Estimates, from a fitted model

Columns: ML-estimated longitudinal sound velocity v_L [mm/μs]; ML-estimated heat conductivity [W/(cm K)]
Zn8Ni5: 4.99 0.85
SrBaCrO5: 4.45 0.0170
Ba0.92Ni4Sb10.71Sn1.29 (#204): 4.22 0.101
Cs2Cd3Se4 (#72): 2.66 0.0068
LuNi0.9Co0.1Ir: 4.23 0.093
Nb2NS: 6.6 0.189
PMoMn: 6.9 0.091
Rb2Ru8O13: 5.8 0.0452
arsenic(III) fluoride (AsF3): 2.57 0.0129
Ge0.87Mn0.05Sb0.0752As0.0048Te: 3.19 0.0115
Sr1.8Ba0.2SiO4: 5.7 0.0178
CrAl2: 6.8 0.131
Te3SiAs: 2.95 0.0095
K3Tl2Br5: 2.43 0.0061
V2Cu3S4: 5.3 0.0189
Zr3.03Ti1.97Sn3: 5.2 0.062
LuPt0.91Co0.09Sb: 4.09 0.0237
PrGa1.5Ge0.5: 4.56 0.127
Al4Se3: 4.65 0.0200
MnGeSi: 6.1 0.113
C2/c CuH6ClN2: 4.07 0.0136
FeLiNaO5S: 5.6 0.0242
HoSbRh: 4.31 0.102
Ba0.92Zn4Sb8.84Sn3.16: 3.68 0.0113
LuSr0.99Co0.01Sb: 3.61 0.0314
Mn2.5Fe0.29Si0.5P0.71: 6.0 0.0337
Li2CuI3: 2.77 0.0073
TiV2: 5.5 0.161
La0.1Tb0.9 (#194): 2.90 0.068
Zn2SiGeAs4: 5.0 0.075
InSnS3: 3.55 0.0112
CaCo1.588Pt0.302As1.8P0.2: 4.72 0.090